These calculated values have been blurred a little, so none is exact

Crystal; Case; Functional; Binding energy (positive if they attract) (Ti_Zr(0) + v_O(+2) → Ti_Zr–v_O(+2)) [eV]
baddeleyite (ZrO2); Ti incorporated on the Zr sublattice next to an O-site vacancy; approximate HSE06; 0.65